{"compound": "Co₅Nb₄Sb₅", "space_group": "R3̄m", "system": "neutral Co monovacancy, Co-rich", "method": "ML-r²SCAN+rVV10", "formation enthalpy [eV]": 1.0}
{"compound": "C₃₀H₂₄Cl₂CuN₄O₂", "space_group": "P1̄", "system": "neutral H monovacancy, H-rich", "method": "ML-DFT-r2SCAN", "formation enthalpy [eV]": 1.8}
{"compound": "Ga₁₅CsO₂₄", "space_group": "R3", "system": "neutral O monovacancy, O-rich", "method": "ML-DFT-r2SCAN", "formation enthalpy [eV]": 0.9}
{"compound": "NiAs₂O₆", "space_group": "P3̄1m", "system": "neutral O monovacancy, O-rich", "method": "ML-DFT-r2SCAN", "formation enthalpy [eV]": 4.1}
{"compound": "FeCoCr", "space_group": "Pnma", "system": "neutral Fe monovacancy, Fe-rich", "method": "ML-DFT-r2SCAN", "formation enthalpy [eV]": 2.1}
{"compound": "NiPdLa", "space_group": "Imma", "system": "neutral Ni monovacancy, Ni-rich", "method": "ML-DFT-r2SCAN", "formation enthalpy [eV]": 1.1}
{"compound": "Pt₅Co₃", "space_group": "P4/mmm", "system": "neutral Co monovacancy, Co-rich", "method": "ML-DFT-r2SCAN", "formation enthalpy [eV]": 1.3}
{"compound": "CoVTa", "space_group": "Cmcm", "system": "neutral Co monovacancy, Co-rich", "method": "ML-DFT-r2SCAN", "formation enthalpy [eV]": 2.4}
{"compound": "Ba2NpUCr3O12", "space_group": "P-4m2", "system": "neutral O vacancy, O-rich", "method": "ML-r²SCAN+U", "formation enthalpy [eV]": 3.6}
{"compound": "FeGeSi₃₀", "space_group": "P1", "system": "neutral Fe monovacancy, Fe-rich", "method": "ML-DFT-r2SCAN", "formation enthalpy [eV]": 1.9}
{"compound": "In₉Au₄Y₁₁", "space_group": "Cmmm", "system": "neutral Y monovacancy, Y-rich", "method": "ML-DFT-r2SCAN", "formation enthalpy [eV]": 1.6}
{"compound": "CaZnSe₂O₈", "space_group": "R3̄", "system": "neutral Ca monovacancy, Ca-rich", "method": "ML-DFT-r2SCAN", "formation enthalpy [eV]": 11.4}
{"compound": "MnAcBaS₄", "space_group": "Cmcm", "system": "neutral S monovacancy, S-rich", "method": "ML-r²SCAN+rVV10", "formation enthalpy [eV]": 1.2}
{"compound": "SmTe3", "space_group": "Cmcm", "system": "neutral Sm vacancy, Sm-rich", "method": "ML-r²SCAN+rVV10", "formation enthalpy [eV]": 6.5}
{"compound": "La5Sn2Bi", "space_group": "Pbam", "system": "neutral La vacancy, La-rich", "method": "ML-DFT-r2SCAN", "formation enthalpy [eV]": 1.6}
{"compound": "Pd3InAs3", "space_group": "Pca21", "system": "neutral In vacancy, In-rich", "method": "ML-r²SCAN+rVV10", "formation enthalpy [eV]": 1.8}
{"compound": "AgRb₅P₂", "space_group": "P6₃/mmc", "system": "neutral Ag monovacancy, Ag-rich", "method": "ML-DFT-r2SCAN", "formation enthalpy [eV]": 1.3}
{"compound": "CoY₃O₆", "space_group": "P1", "system": "neutral O monovacancy, O-rich", "method": "ML-DFT-r2SCAN", "formation enthalpy [eV]": 3.4}
{"compound": "Al₄Rh₃Fe", "space_group": "P4/mmm", "system": "neutral Fe monovacancy, Fe-rich", "method": "ML-DFT-r2SCAN", "formation enthalpy [eV]": 0.5}
{"compound": "Zn₂₆GeS₂₇", "space_group": "F4̄3m", "system": "neutral S monovacancy, S-rich", "method": "ML-DFT-r2SCAN", "formation enthalpy [eV]": 3.4}
{"compound": "AuLa₂N", "space_group": "Pnma", "system": "neutral N monovacancy, N-rich", "method": "ML-DFT-r2SCAN", "formation enthalpy [eV]": 3.1}
{"compound": "CaSrNBr", "space_group": "R3m", "system": "neutral N monovacancy, N-rich", "method": "ML-DFT-r2SCAN", "formation enthalpy [eV]": 3.6}
{"compound": "VKTeO₆", "space_group": "Ima2", "system": "neutral O monovacancy, O-rich", "method": "ML-DFT-r2SCAN", "formation enthalpy [eV]": 1.8}
{"compound": "Cu₅W₂SiTe₂", "space_group": "P4/mbm", "system": "neutral Cu monovacancy, Cu-rich", "method": "ML-DFT-r2SCAN", "formation enthalpy [eV]": 0.1}